Source of all values: a machine-learned model estimating the named method's output, not calculations or measurements. Some random noise has been added.

Result for the tin/silicon(110) interface with interstitial Mn (remark: an idealized interface), surrogate DFT-r2SCAN level, interface segregation energy (referenced to the dopant inside the semiconductor, negative if the best interface site attracts it): about -1.86 eV.
Note that the surrogate DFT-r2SCAN solute segregation energy (energy with the dopant at its preferred interface site less that with it in the semiconductor) for the Ag_i defect at the interface of Y3Ge5 on silicon(111) (remark: an idealized interface) is -0.21 eV.
In the surrogate DFT-r2SCAN description of substitutional Bi on the Si site at the buried interface of chromium-covered SiGe(001) (remark: an idealized interface), the dopant segregation energy (positive if the dopant prefers the semiconductor interior to every interface site) is -1.0 eV.
In the surrogate DFT-r2SCAN description of B at a site normally held by Si at the interface of silicon(110) with an overlayer of PdSn4 (remark: an idealized interface), the segregation energy per atom (most stable interface position minus a position inside the semiconductor) is -0.5 eV.
Going by surrogate DFT-r2SCAN, the bulk-to-interface segregation energy for Ge substituting for Si at the interface between NbNi3 and silicon(111) (remark: an idealized interface) should be about -0.06 eV.
Note that the surrogate DFT-r2SCAN segregation energy (dopant energy at the best interface site minus that inside the semiconductor) for substitutional Ga on the Ge site sitting between the Ti3Au (relaxed from COD 1510314) film and the germanium(110) surface (remark: an idealized interface) is -0.7 eV.
The entry for Zn substituting for Si at the buried interface of rhodium (fcc)-covered silicon(001) (remark: an idealized interface) records the surrogate DFT-r2SCAN minimum segregation energy (interface minus semiconductor interior, at the most favourable site) as -1.5 eV.
Entry for hafnium oxide on silicon(001) with P at a site normally held by Si at the interface (remark: an idealized interface; a learned potential made the glass): surrogate DFT-r2SCAN best-site segregation energy (interface minus semiconductor interior) = -0.8 eV.
When an extra Hf atom between lattice sites sitting between the Ta2Ni (relaxed from COD 1524530) film and the silicon(111) surface (remark: an idealized interface) is treated with surrogate DFT-r2SCAN, the solute segregation energy (energy with the dopant at its preferred interface site less that with it in the semiconductor) is about -3.09 eV.
